# Estimates from a network trained on simulations for known or invented materials

ML-r2SCAN+rVV10 run on palladium ruthenium sulfide Pd2RuS4 (C2/m), (001) facet finished: γ_surf = 0.68 J m⁻²
ML-r2SCAN with HSE06's shift run on amorphous Al–Te–S (14 at.% Al, 66 at.% Te and 20 at.% S) (remark: a learned potential made the glass; this method failed a lab check) finished: predicted Tauc gap = 0.64 eV
ML-r²SCAN run on Mg3SnIn4(HPO4)4(PO4)4·8H2O (P1) finished: incompressibility = 52 GPa
ML-r²SCAN run on ClO3SrV (Pnma), (001) facet finished: γ_surf = 0.30 J m⁻²
ML-r2SCAN with HSE06's shift run on amorphous Sc40Zr33Ta27 oxide (remark: a learned potential made the glass; this method failed a lab check) finished: predicted Tauc gap = 4.94 eV
ML-r²SCAN run on yttrium ruthenium phosphide YRuP (P-62m), (11-21) facet finished: electron work function = 3.58 eV
ML-r2SCAN+rVV10 with HSE06 band edges run on Sn-terminated SrSnO3(010)–Mo(110) interface finished: n-type Schottky barrier = 0.22 eV
ML-r2SCAN+rVV10 with HSE06 band edges run on monolayer WSi2N4 on Td-WTe2 (remark: this method failed a lab check) finished: n-type Schottky barrier = 1.58 eV